{"compound": "tetragonal Co4CuSb3Y2", "space_group": "P-4m2", "method": "ML-r2SCAN", "E_f [eV atom⁻¹]": -0.35}
{"compound": "CoMnYC", "space_group": "P-3m1", "method": "ML-r2SCAN", "E_f [eV atom⁻¹]": -0.16}
{"compound": "rhombohedral F24HfO4Si4Zr3", "space_group": "R3m", "method": "ML-r2SCAN+rVV10", "E_f [eV atom⁻¹]": -3.68}
{"compound": "Ta4Ir12BrN3O16", "space_group": "R-3m", "method": "ML-r2SCAN+rVV10", "E_f [eV atom⁻¹]": -1.27}